Learned estimates of DFT results (not simulated directly)

Crystal  Space group  Functional  Remark  Result
YNi₂CP  P-6m2, #187  ML-r2SCAN  -  mean sound speed 4.1 km/s
Cu₃PdSeS₃  Cm, #8  ML-r2SCAN  -  mean sound speed 2.1 km/s
LaCuP₂Se₆  P-31c, #163  ML-r²SCAN+rVV10  -  universal anisotropy index 3
Y₅Ge₃/AlP(110) metal-semiconductor junction  -  ML-r²SCAN with HSE06 band edges  this method failed a lab check  hole barrier 1.8 eV